Estimates from a network trained on simulations for real and hypothetical materials (not first-principles results).

Q: What does ML-r2SCAN with HSE06's shift give for a-Lu0.59Ti0.33Al0.08O1.21N0.3 (remark: a learned potential made the glass; this method failed a lab check)?
A: The predicted Tauc gap is 3.68 eV.

Task: estimate the ML-r2SCAN with HSE06's shift result for amorphous Re83Fe17 oxide (remark: a learned potential made the glass; this method failed a lab check).
Answer: predicted Tauc gap 3.90 eV